Estimates, from a fitted model

Each compound, then its ML-estimated relative permittivity
NaNi0.85Co0.15F3, 7.1
Cs3NaO2, 12.0
Ca2Sr2O2TeS, 11.3
Ca2Sr3Ta4O15 (P-3m1), 33.9
CuZr(GeO3)3, 9.3
YTiSbO6, 17.9
AgCS, 9.1
AgScF4 (Pbcn), 10.1